# Predictions of a model fitted to DFT for materials that may not exist (not first-principles results)

Q: What does ML-r²SCAN with HSE06's shift give for Al0.53Hf0.23Y0.21Ti0.03O1.63 glass (remark: a learned potential made the glass; this method failed a lab check)?
A: The predicted Tauc gap is 4.73 eV.

Q: What does ML-r²SCAN with HSE06's shift give for La0.34Nb0.35Ti0.31O2.005 glass (remark: a learned potential made the glass; this method failed a lab check)?
A: The predicted Tauc gap is 4.40 eV.

Q: What does ML-r²SCAN with HSE06's shift give for HfScPOxNy glass (Hf:Sc:P = 88:8:4, O:N = 50:50) (remark: a learned potential made the glass; this method failed a lab check)?
A: The predicted Tauc gap is 3.25 eV.

Task: estimate the ML-r²SCAN with HSE06's shift result for amorphous Sn69W21Ge10 oxide (remark: a learned potential made the glass; this method failed a lab check).
Answer: predicted Tauc gap 3.35 eV

Task: estimate the ML-r²SCAN with HSE06's shift result for Hf0.23In0.2Se0.57 glass (remark: a learned potential made the glass; this method failed a lab check).
Answer: predicted Tauc gap 1.82 eV

Q: What does ML-r²SCAN with HSE06's shift give for amorphous Ba60Ti40 oxide (remark: a learned potential made the glass; this method failed a lab check)?
A: The predicted Tauc gap is 4.76 eV.

Q: What does ML-r²SCAN with HSE06's shift give for Pb0.42Ti0.38Si0.2O1.58 glass (remark: a learned potential made the glass; this method failed a lab check)?
A: The predicted Tauc gap is 3.78 eV.

Q: What does ML-r²SCAN with HSE06's shift give for SiSrOxNy glass (Si:Sr = 85:15, O:N = 34:66) (remark: a learned potential made the glass; this method failed a lab check)?
A: The predicted Tauc gap is 4.74 eV.

Q: What does ML-r²SCAN with HSE06's shift give for amorphous Si45Y35Hf15La5 oxide (remark: a learned potential made the glass; this method failed a lab check)?
A: The predicted Tauc gap is 6.15 eV.

Q: What does ML-r²SCAN with HSE06's shift give for Y0.64Ta0.22P0.14O1.86 glass (remark: a learned potential made the glass; this method failed a lab check)?
A: The predicted Tauc gap is 5.23 eV.

Q: What does ML-r²SCAN with HSE06's shift give for Al0.77W0.12In0.11O1.68 glass (remark: a learned potential made the glass; this method failed a lab check)?
A: The predicted Tauc gap is 4.41 eV.

Task: estimate the ML-r²SCAN with HSE06's shift result for SiBOxNy glass (Si:B = 85:15, O:N = 34:66) (remark: a learned potential made the glass; this method failed a lab check).
Answer: predicted Tauc gap 4.77 eV

Q: What does ML-r²SCAN with HSE06's shift give for amorphous W55Hf29Fe16 oxide (remark: a learned potential made the glass; this method failed a lab check)?
A: The predicted Tauc gap is 4.10 eV.

Task: estimate the ML-r²SCAN with HSE06's shift result for glassy Bi0.61Si0.39 (remark: a learned potential made the glass; this method failed a lab check).
Answer: predicted Tauc gap 0.71 eV

Task: estimate the ML-r²SCAN with HSE06's shift result for Zn0.4Si0.25Nb0.18W0.17O1.86 glass (remark: a learned potential made the glass; this method failed a lab check).
Answer: predicted Tauc gap 4.36 eV

Q: What does ML-r²SCAN with HSE06's shift give for Ba0.6Zr0.4O1.4 glass (remark: a learned potential made the glass; this method failed a lab check)?
A: The predicted Tauc gap is 4.84 eV.

Task: estimate the ML-r²SCAN with HSE06's shift result for Ba0.55Ge0.45O1.45 glass (remark: a learned potential made the glass; this method failed a lab check).
Answer: predicted Tauc gap 4.61 eV

Q: What does ML-r²SCAN with HSE06's shift give for amorphous Ge15Te65S20 (remark: a learned potential made the glass; this method failed a lab check)?
A: The predicted Tauc gap is 0.70 eV.

Q: What does ML-r²SCAN with HSE06's shift give for Sb0.07Te0.85Se0.08 glass (remark: a learned potential made the glass; this method failed a lab check)?
A: The predicted Tauc gap is 0.48 eV.

Task: estimate the ML-r²SCAN with HSE06's shift result for Si0.68Al0.2Ca0.12O1.78 glass (remark: a learned potential made the glass; this method failed a lab check).
Answer: predicted Tauc gap 6.89 eV

Task: estimate the ML-r²SCAN with HSE06's shift result for Ga0.15As0.38S0.47 glass (remark: a learned potential made the glass; this method failed a lab check).
Answer: predicted Tauc gap 1.53 eV

Q: What does ML-r²SCAN with HSE06's shift give for SiGeOxNy glass (Si:Ge = 91:9, O:N = 24:76) (remark: a learned potential made the glass; this method failed a lab check)?
A: The predicted Tauc gap is 4.42 eV.

Task: estimate the ML-r²SCAN with HSE06's shift result for Sn0.19Zr0.15Te0.66 glass (remark: a learned potential made the glass; this method failed a lab check).
Answer: predicted Tauc gap 0.66 eV

Q: What does ML-r²SCAN with HSE06's shift give for amorphous Hf76Zr16Al8 oxide (remark: a learned potential made the glass; this method failed a lab check)?
A: The predicted Tauc gap is 5.38 eV.